ML-r²SCAN predicts that non-crystalline Mo-Ti-Al-Hf (24 at.% Ti, 6 at.% Al and 5 at.% Hf, balance Mo) (remark: a learned potential made the glass) has a formation energy of 0.1 eV/atom.

an ML model of the study of adsorption in HSE06 (starting from r²SCAN's structures) predicts that Ir2Lu2Ge (001) (Ccce, orthorhombic) has an adsorption energy of CO by HSE06 of -2.1 eV.

ML-r²SCAN predicts that Y5O4F7 (C2, monoclinic) has a mean electron mass of 1.8 electron masses.

ML-HSE predicts that H at an interstitial site (H(i)) in Zn4MgO5 (P3m1, trigonal) (remark: further charges may be stable) has a transition level above valence band (+1/0) of 2.7 eV.